Estimated by a model fitted to DFT

Calculations on NbTe2 (20-1) grown on hexagonal YSi2 (10-11) with estimated r2SCAN+rVV10 yield an interface separation energy of 0.62 J m-2.

Calculations on TiTe2 (0001) grown on GaP (111)B with estimated r2SCAN+rVV10 (remark: this method failed a lab check: work of separation) yield an interface separation energy of 0.48 J m-2.

Calculations on Ta2C (01-11) grown on Ni (111) with estimated r2SCAN+rVV10 yield an interface separation energy of 4.29 J m-2.

Calculations on Mo5Si3 (100) grown on Mo3Si (100) with estimated r2SCAN+rVV10 yield an interface separation energy of 4.62 J m-2.

With estimated r2SCAN+rVV10, we obtain for AgMg(110) on AlF3(10−10) (rhombohedral trifluoride structure) (remark: this method failed a lab check: a work of adhesion's change between two substrates) a work of interfacial separation per unit area of 1 J m-2.

With estimated r2SCAN+rVV10, we obtain for AuSn (10-11) grown on rock-salt NbN (100) an interface separation energy of 1.59 J m-2.

With estimated r2SCAN+rVV10, we obtain for Hf2S (10-12) grown on Ag (100) an interface separation energy of 2.52 J m-2.

Calculations on TiH2 (101) grown on InNbO4 (010) with estimated r2SCAN+rVV10 (remark: this method failed a lab check: work of separation) yield an interface separation energy of 1.58 J m-2.

Calculations on Na (110) grown on Zr3GeO8 (001) with estimated r2SCAN+rVV10 (remark: this method failed a lab check: work of separation) yield an interface separation energy of 1.64 J m-2.

Calculations on NbPd3 (001) grown on PrCd (110) with estimated r2SCAN+rVV10 yield an interface separation energy of 3.11 J m-2.

Calculations on CoSi2 (110) grown on NdTe (100) with estimated r2SCAN+rVV10 yield an interface separation energy of 1.79 J m-2.

With estimated r2SCAN+rVV10, we obtain for LaInO3 (100) grown on InP (110) an interface separation energy of 1.3 J m-2.